According to ML-HSE06 + SOC, the In0.1875Al0.375Ga0.4375Sb–In0.4375Al0.5625As0.1875Sb0.8125 heterointerface grown on InP0.8125Sb0.1875(001) (remark: this method failed a lab check) has a ΔEc (In0.4375Al0.5625As0.1875Sb0.8125 relative to In0.1875Al0.375Ga0.4375Sb) of -0.03 eV.
According to ML-HSE06 + SOC, the HgZnSe (18.75% Hg)–gallium arsenide heterointerface grown on Al0.5625Ga0.4375As(110) (remark: this method failed a lab check) has a ΔEc (GaAs relative to Hg0.1875Zn0.8125Se) of 0.25 eV.
According to ML-HSE06 + SOC, the GaAsSb (56.25% Sb)–InGaAs (12.5% In) heterointerface grown on AlP0.5Sb0.5(110) (remark: this method failed a lab check) has a ΔEc (In0.125Ga0.875As relative to GaAs0.4375Sb0.5625) of -0.49 eV.
According to ML-HSE06 + SOC, the InAlSb (6.25% In)–InGaSb (50% In) heterointerface grown on Al0.75Ga0.25As0.1875Sb0.8125(001) (remark: this method failed a lab check) has a ΔEc (In0.5Ga0.5Sb relative to In0.0625Al0.9375Sb) of -0.45 eV.
At the ML-HSE06 + SOC level, the In0.375Ga0.625As0.75P0.25–GaAsSb (31.25% Sb) heterointerface grown on GaSb(001) (remark: this method failed a lab check) shows a ΔEc (GaAs0.6875Sb0.3125 relative to In0.375Ga0.625As0.75P0.25) of 0.12 eV.
At the ML-HSE06 + SOC level, the SiGe (53.125% Ge)–SiGe (68.75% Ge) heterointerface grown on Si0.21875Ge0.78125(001) (remark: this method failed a lab check) shows a ΔEc (Si0.3125Ge0.6875 relative to Si0.46875Ge0.53125) of 0.17 eV.
According to ML-HSE06 + SOC, the zinc telluride–Al0.25Ga0.75As0.5Sb0.5 heterointerface grown on In0.1875Al0.8125As(001) (remark: this method failed a lab check) has a ΔEc (Al0.25Ga0.75As0.5Sb0.5 relative to ZnTe) of -0.44 eV.
At the ML-HSE06 + SOC level, Al0.375Ga0.625As/In0.1875Ga0.8125As0.0625P0.125Sb0.8125 on Ge(110) (remark: this method failed a lab check) shows a ΔEc (In0.1875Ga0.8125As0.0625P0.125Sb0.8125 relative to Al0.375Ga0.625As) of -0.37 eV.
At the ML-HSE06 + SOC level, the AlGaSb (56.25% Al)–In0.5625Al0.125Ga0.3125As heterointerface grown on InAs0.75Sb0.25(001) (remark: this method failed a lab check) shows a ΔEc (In0.5625Al0.125Ga0.3125As relative to Al0.5625Ga0.4375Sb) of -1.17 eV.
According to ML-HSE06 + SOC, the cadmium telluride–HgMgTe (43.75% Hg) heterointerface grown on CdTe(001) (remark: this method failed a lab check) has a ΔEc (Hg0.4375Mg0.5625Te relative to CdTe) of -0.07 eV.
According to ML-HSE06 + SOC, the InGaAs (75% In)–Hg0.625Zn0.1875Mg0.1875S heterointerface grown on InP(001) (remark: this method failed a lab check) has a ΔEc (Hg0.625Zn0.1875Mg0.1875S relative to In0.75Ga0.25As) of -0.11 eV.
According to ML-HSE06 + SOC, the InGaAs (81.25% In)–indium arsenide heterointerface grown on GaSb(001) (remark: this method failed a lab check) has a ΔEc (InAs relative to In0.8125Ga0.1875As) of 0.00 eV.